## Al2 Ga2 Ge5 Mg2 O18 [Pmc2_1]
ML-r2SCAN results
effective mass (holes): 6.4 m_0

## Ba2NpPtO6 [C2/m]
ML-r2SCAN+U results
effective mass (holes): 3.5 m_0